Rough figures, taken from calculations and perturbed at random

crystal  symmetry  system  functional  remark  result
c-Si  -  S-on-Si substitution with the Si monovacancy as its nearest neighbour  approximate HSE06  -  binding energy of the neutral pair 3.72 eV
2H-WSe2  P63/mmc  N on Se's site next to N on Se's site  approximate HSE06  -  binding energy (positive if they attract) (N_Se(0) + N_Se(0) → N_Se–N_Se(0)) 0.45 eV
α-Al2O3  -  Y_Al substitutional defect paired with one Si atom in place of a host Al atom at nearest-neighbour distance  approximate HSE06  Si_Al–Y_Al(-3) may not be converged; some electrons of Si_Al–Y_Al(-3) may be the host's own; some electrons of Si_Al(-3) may be the host's own  fixed-charge binding energy for Si_Al(-3) + Y_Al(0) → Si_Al–Y_Al(-3) 1.54 eV
monoclinic HfO2  P21/c  complex of an empty Hf lattice site and the F-on-O substitution at nearest-neighbour separation  approximate HSE06  the host may rearrange around F_O–v_Hf(+2); a lower state of F_O–v_Hf(+2) may be missing; v_Hf(+1) can rearrange into a lower defect; the host may rearrange around v_Hf(+1); a lower state of v_Hf(+1) may be missing  binding energy associated with F_O(+1) + v_Hf(+1) → F_O–v_Hf(+2) 0.43 eV
zinc-blende GaSb  -  substitutional Te on the Sb site next to Si occupying one Sb site  approximate HSE06  -  binding energy (positive if they attract) (Fermi level at the conduction band's bottom) 0.72 eV
2H-AlN  -  C replacing a N atom next to Ti on the Al site  approximate HSE06  -  pair binding energy at total charge +1 0.12 eV
diamond (C)  -  P replacing a C atom paired with the C vacancy  approximate HSE06  -  reaction energy gain for P_C(+1) + v_C(-2) → P_C–v_C(-1) 9.83 eV
zinc-blende CdTe  F-43m  complex of a Te vacancy and a V_Te vacancy  approximate HSE06  -  binding energy (positive if they attract) (between neutral defects) 0.34 eV